Within ML-r2SCAN+SOC, MgSiXe4F14 (I4, no. 79) is found to have a conduction band spin-splitting energy of 0.1 meV.
Within ML-r2SCAN+SOC, Sn2OF2 (C2/m) is found to have a conduction band spin-splitting energy of 0.0 meV.
Within ML-r2SCAN+SOC, Ba6Si2NH (P21/c) is found to have a conduction band spin-splitting energy of 0.0 meV.
Within ML-r2SCAN+SOC, the lithium strontium copper arsenide Li2Sr3CuAs3 (Cmcm, no. 63) is found to have a conduction band spin-splitting energy of 0.0 meV.
the lanthanum aluminum zirconium oxide La3Al5ZrO14 (P321, no. 150) was studied in ML-r2SCAN+SOC, where its conduction band spin-splitting energy equals 0.5 meV.
Within ML-r2SCAN+SOC, the cesium rubidium magnesium iodide CsRb3MgI6 (R-3c, no. 167) is found to have a conduction band spin-splitting energy of 0.0 meV.
Within ML-r2SCAN+SOC, C18H17F3O2 (P-1, no. 2) is found to have a conduction band spin-splitting energy of 0.0 meV.
Ba2SiSe3S (P2_1/m, no. 11) was studied in ML-r2SCAN+SOC, where its conduction band spin-splitting energy equals 0.0 meV.
Within ML-r2SCAN+SOC, FrAl5Se8 (C2/m) is found to have a conduction band spin-splitting energy of 0.0 meV.
Within ML-r2SCAN+SOC, C7H6ScNO2 (P21/c) is found to have a conduction band spin-splitting energy of 0.0 meV.
Within ML-r2SCAN+SOC, the sodium thallium bromide NaTlBr3 (R-3, no. 148) is found to have a conduction band spin-splitting energy of 0.0 meV.
Within ML-r2SCAN+SOC, the cesium rhodium silver phosphide Cs4RhAgP2 (C2/m, no. 12) is found to have a conduction band spin-splitting energy of 0.0 meV.
Within ML-r2SCAN+SOC, RbVOBr4 (C2, no. 5) is found to have a conduction band spin-splitting energy of 1.0 meV.
Within ML-r2SCAN+SOC, NaCoSeS (R3m, no. 160) is found to have a conduction band spin-splitting energy of 3.3 meV.
Within ML-r2SCAN+SOC, the beryllium tin bromide BeSnBr4 (C2/m, no. 12) is found to have a conduction band spin-splitting energy of 0.0 meV.
Within ML-r2SCAN+SOC, Ag2Ca6Cr2ON8 (P-1, no. 2) is found to have a conduction band spin-splitting energy of 0.0 meV.
Within ML-r2SCAN+SOC, Li4Al3Ge3O12I sodalite is found to have a conduction band spin-splitting energy of 0.0 meV.
Within ML-r2SCAN+SOC, ordered Rb1.5Na0.5WO4 (C2/c, no. 15) is found to have a conduction band spin-splitting energy of 0.0 meV.
Within ML-r2SCAN+SOC, SnSeS (Pmm2, no. 25) is found to have a conduction band spin-splitting energy of 1.8 meV.
ScSbPb2O5 (Fmm2) was studied in ML-r2SCAN+SOC, where its conduction band spin-splitting energy equals 17.6 meV.
Within ML-r2SCAN+SOC, Fr4Cs4SeSCl4 (C2/c, no. 15) is found to have a conduction band spin-splitting energy of 0.0 meV.
Within ML-r2SCAN+SOC, Y2Se2O7 (P2_1, no. 4) is found to have a conduction band spin-splitting energy of 2.5 meV.
Within ML-r2SCAN+SOC, Zn8Cd6Te5Se9 (P212121) is found to have a conduction band spin-splitting energy of 0.0 meV.
Within ML-r2SCAN+SOC, BiAs7O12 (C2/m, no. 12) is found to have a conduction band spin-splitting energy of 0.0 meV.